Calculated results with some random noise added

Task: estimate the approximate HSE06 result for Si replacing a Zr atom beside a Ca_Zr substitution in monoclinic ZrO2 (remark: some electrons of Ca_Zr–Si_Zr(-3) may be the host's own).
Answer: -2/-3 ionization level above the VBM 5.11 eV

Q: What does approximate HSE06 give for the F-on-O substitution in the first coordination shell of substitutional N on the O site in HfO2 in Pca21?
A: The binding energy (positive if they attract) (between neutral defects) is 3.53 eV.